Rough figures, taken from calculations and perturbed at random

| Compound | Symmetry | Case | Functional | Remark | Result |
|---|---|---|---|---|---|
| β-Ga2O3 | - | 1NN complex of Zn at a site normally held by Ga with the N_O substitutional defect | approximate HSE06 | - | transition level above valence band (0/-1) 2.18 eV |
| monoclinic ZrO2 | - | Sc atom occupying a Zr site next to an extra, interstitial H atom | approximate HSE06 | - | transition level above valence band (+1/0) 0.49 eV |
| polar orthorhombic HfO2 | - | Sr_Hf-V_O pair | approximate HSE06 | - | -1/-2 level, VBM-referenced 5.08 eV |
| wurtzite GaN | - | vacancy of Ga next to a vacancy of N | approximate HSE06 | - | transition level above valence band (-1/-2) 1.69 eV |
| HfZrO4 | Pc | single Y atom replacing Zr and C at a site normally held by O side by side, an ordered alloy | approximate HSE06 | - | energy of the +1/-1 transition above the valence band top 3.3 eV |
| rhombohedral LaAlO3 | - | Ca in place of one La atom paired with an Al vacancy | approximate HSE06 | the host may rearrange around Ca_La–v_Al(+1); a lower state of Ca_La–v_Al(+1) may be missing; the host may rearrange around Ca_La–v_Al(0) | transition level above valence band (+1/0) 0.47 eV |
| crystalline InGaZnO4, with Ga and Zn ordered in rows | - | nearest-neighbour pair of an empty Zn lattice site and N substituting for O | approximate HSE06 | N_O–v_Zn(+3) can rearrange into a lower defect; the host may rearrange around N_O–v_Zn(+3); N_O–v_Zn(+2) can rearrange into a lower defect; the host may rearrange around N_O–v_Zn(+2); N_O–v_Zn can rearrange into a lower defect | transition level above valence band (+3/+2) 1.27 eV |
| 4H-SiC | - | first-neighbour pair formed by the Mg-on-Si substitution and the C interstitial | approximate HSE06 | Mg_Si–C_i(+2) can rearrange into a lower defect; Mg_Si–C_i can rearrange into a lower defect | +2/+1 level relative to the VBM 1.08 eV |
| diamond | - | Al at a C site paired with a H_i interstitial | approximate HSE06 | - | -1/-2 level, VBM-referenced 4.74 eV |
| 2H-WS2 | P63/mmc | nearest-neighbor pair of O on the S site and a C atom occupying a S site | approximate HSE06 | C_S–O_S(0) has its parts in two layers; C_S–O_S(-1) has its parts in two layers | position of the 0/-1 level above the VBM 0.61 eV |
| α-Al2O3 | R-3c | Zn_Al-Zn_Al complex | approximate HSE06 | - | energy of the 0/-1 transition above the valence band top 1.13 eV |
| wurtzite AlN | P63mc | vacancy on the N site | approximate HSE06 | - | 0/-1 thermodynamic level (from VBM) 4.48 eV |
| zinc-blende CdTe | - | Ag substituting for Cd and the P_Te substitutional defect side by side | approximate HSE06 | the host may rearrange around Ag_Cd–P_Te(0) | transition level above valence band (0/-1) 0.94 eV |
| α-quartz SiO2 | - | carbon on the oxygen site paired with an extra, interstitial lithium atom | approximate HSE06 | C_O–Li_i(+1) is lower with its parts further apart | +1/0 ionization level above the VBM 3.24 eV |
| sinoite (Si2N2O) | - | nearest-neighbour configuration of the B-on-Si substitution and an interstitial H atom | approximate HSE06 | - | +1/0 level relative to the VBM 0.27 eV |
| zinc-blende GaAs | F-43m | substitutional Ga on the As site adjacent to a single Mg atom replacing Ga | approximate HSE06 | - | +3/0 level, VBM-referenced 0.14 eV |
| bulk 2H-WSe2 | - | Re on W's site next to interstitial H | approximate HSE06 | - | ε(+2/+1) referenced to the valence band edge 0.77 eV |
| bixbyite Y2O3 | - | vacancy left by a missing O atom immediately neighbouring the N-on-O substitution | approximate HSE06 | N_O–v_O(+5) may not be converged | location of ε(+5/+4) above the valence band edge 0.93 eV |
| fluorite CaF2 | - | F interstitial with an interstitial F atom as its nearest neighbour | approximate HSE06 | - | -1/-2 level relative to the VBM 2.28 eV |
| bulk hexagonal BN | - | H_i interstitial beside N replacing a B atom | approximate HSE06 | some electrons of N_B–H_i(-3) may be the host's own; N_B–H_i(-3) may not be converged | transition level above valence band (-2/-3) 5.06 eV |
| cubic In2O3 | - | C on O's site next to a vacancy of O | approximate HSE06 | C_O–v_O(+6) may not be converged; the host may rearrange around C_O–v_O(+4) | transition level above valence band (+6/+4) 1.1 eV |
| silicon | - | Pt replacing a Si atom beside Ge in place of one Si atom | approximate HSE06 | - | transition level above valence band (0/-1) 0.67 eV |
| wurtzite BeO | - | vacancy of O next to a vacancy of O | approximate HSE06 | v_O–v_O(-4) may not be converged | thermodynamic -2/-4 level above the valence band 8.47 eV |